Learned estimates of DFT results for possibly hypothetical materials.

[ML-r2SCAN+rVV10] Rb2NaSbF6 (Fm-3m), (110) surface: IP = 6.0 eV
[ML-DFT (r2SCAN)] Ca6GaN5 (P63/mcm), (10-11) face: IP = 2.8 eV
[ML-DFT (r2SCAN)] Ac2SeS2 (P-3m1), (01-12) face: IP = 5.1 eV
[ML-DFT (r2SCAN)] RaAs2O6 (P63/mcm), (11-20) face: IP = 7.1 eV